melt-quenched amorphous BSiAlON (14.5 at.% B, 13.4 at.% Si, 10.3 at.% Al, 57.5 at.% O and 4.3 at.% N); ML-r2SCAN with HSE06's shift (remark: a learned potential made the glass; this method failed a lab check); estimated Tauc gap: 6.48 eV
PdGe on c-BN(110); ML-r2SCAN with HSE06 band edges (remark: this method failed a lab check); electron barrier: 2.52 eV